Surrogate-model predictions

Calculations on ruthenium(101̄0) [P6₃/mmc]/silicon(100) [Fd3̄m] with ML-estimated r2SCAN+rVV10 (remark: this method failed a lab check: work of separation) yield a work of separation of 4.21 J/m².
With ML-estimated r2SCAN+rVV10, we obtain for manganese telluride (101̄0) [P6₃/mmc]/CdZnTe₂(100) [P4̄m2] [zincblende (110)] a work of separation of 0.27 J/m².
Calculations on Fm-3m ThGe(100) on Pm-3m YAg(110) with ML-estimated r2SCAN+rVV10 yield a work of separation of 1.85 J/m².
With ML-estimated r2SCAN+rVV10, we obtain for nickel monoaluminide (110) [Pm3̄m]/copper germanium telluride (010) [Imm2] a work of separation of 1.16 J/m².
Calculations on molybdenum phosphide (101̄0) [P6̄m2]/hafnium oxide (001) [P4₂/nmc] with ML-estimated r2SCAN+rVV10 (remark: this method failed a lab check: work of separation) yield a work of separation of 0.74 J/m².
Calculations on strontium carbonate (001) [Pnma]/InGa₃N₄(010) [Cm] [wurtzite (11-20)] with ML-estimated r2SCAN+rVV10 yield a work of separation of 1.05 J/m².
Calculations on RbHoSe₂(101̄4) [R3̄m]/SnF₃(110) [Fm3̄m] with ML-estimated r2SCAN+rVV10 yield a work of separation of 0.53 J/m².
With ML-estimated r2SCAN+rVV10, we obtain for hafnium disilicide (010) [Cmcm]/barium tungstate (112) [I4₁/a] (remark: this method failed a lab check: work of separation) a work of separation of 0.97 J/m².
Calculations on tellurium dioxide (101) [P4₁2₁2]/beryllium aluminate (010) [Pnma] with ML-estimated r2SCAN+rVV10 yield a work of separation of 1.11 J/m².
With ML-estimated r2SCAN+rVV10, we obtain for ruthenium aluminide (110) [Pm3̄m]/scandium trialuminide (100) [Pm3̄m] a work of separation of 4.01 J/m².
With ML-estimated r2SCAN+rVV10, we obtain for Co₂AlSi₂(0001) [P3̄m1]/Ti₂AlN(0001) [P6₃/mmc] a work of separation of 4.49 J/m².
Calculations on Os(0001) on Al-ended Ti2AlC(0001) (211 MAX structure) with ML-estimated r2SCAN+rVV10 (remark: this method has passed no lab check, and failed one on pairs that react) yield a work of separation of 4.46 J/m².
Calculations on Fm-3m Ag(110) on I4/mmm VNi3(101) with ML-estimated r2SCAN+rVV10 yield a work of separation of 3.48 J/m².
Calculations on molybdenum dioxide (001) [P4₂/mnm]/iridium trifluoride (101̄1) [R3̄c] with ML-estimated r2SCAN+rVV10 (remark: this method failed a lab check: work of separation) yield a work of separation of 2.54 J/m².
With ML-estimated r2SCAN+rVV10, we obtain for Ru₂Si(001) [Pnma]/nickel nitride (0001) [P6₃22] a work of separation of 4.23 J/m².
With ML-estimated r2SCAN+rVV10, we obtain for In(101) on V-ended V2AlC(0001) (211 MAX structure) (remark: this method has passed no lab check, and failed one on pairs that react) a work of separation of 3.12 J/m².